Values estimated by a neural network for materials that may not exist.

Compound	Symmetry	Theory	Ranganathan–Ostoja-Starzewski anisotropy index
Au₆TaVSe₈	P4̄m2, tetragonal	ML-r2SCAN	0.77